A fitted model's guesses for materials that may not exist (not calculations).

formula & space group & theory & result \\
\hline
La3WN5 & I4/mcm & ML-HSE06 hybrid DFT & ε$_∞$ 7.51 \\
barium tetrathiophosphate & P$\bar{3}$m1 & ML-r2SCAN meta-GGA & r2SCAN-calculated ε$_{inf}$ 4.69 \\
Y$_2$RuO$_5$ & Pnma & ML-r²SCAN and PBEsol+U & ε$_∞$ 6.89 \\
PtAlNbO$_6$ & P1 & ML-HSE06 hybrid DFT & ε$_∞$ 5.46 \\
GePoS$_4$ & I4$_1$/amd & ML-r2SCAN meta-GGA & r2SCAN-calculated ε$_{inf}$ 8.6 \\
HgTeSe4 & P2/c & ML-HSE06 hybrid DFT & ε$_∞$ 11.1 \\
Ba$_3$SnS$_4$ & R3m & ML-r2SCAN meta-GGA & ε$_∞$ 5.47 \\
NaGaMo$_2$O$_8$ & P1 & ML-HSE06 hybrid DFT & ε$_∞$ 3.03 \\
ScCuO2 & C2/m & ML-HSE06 hybrid DFT & ε$_∞$ 4.65 \\
V2CdIn2Fe2O12 & I4/m & ML-r²SCAN+U & ε$_∞$ 5.78 \\
Mn3Cu9As8H16O32 & P4/mbm & ML-HSE06 hybrid DFT & ε$_∞$ 3.14 \\
Pb(OH)I & Pnma & ML-HSE06 hybrid DFT & ε$_∞$ 5.14 \\